Estimates, from a fitted model

Tc3CeBr15 is characterized by an ML-estimated Debye temperature of 138 K.